# Predictions of a model fitted to DFT for materials that may not exist (not first-principles results)

According to ML-r2SCAN+U, Ba2SrCuMn2F14 (space group C2/c) (at 300 K) has a lattice thermal conductivity (c) of 1.11 W/(m K).

At the ML-r2SCAN level, YZrCu2As3 (space group R3) shows a longitudinal sound speed of 4.84 km/s.